Machine-learning estimates for possibly hypothetical materials (not first-principles results).

Calculations on ordered Cd0.5Zn0.5Mn2O4 (space group P-6c2) with ML-r2SCAN+U shifted to the HSE06 gap yield a Δn(λ → ∞) of 0.129.

Calculations on Pb(NH3)2Br2 (space group C2/m) with ML-r2SCAN shifted to the HSE06 gap + SOC yield a Δn(λ → ∞) of 0.151.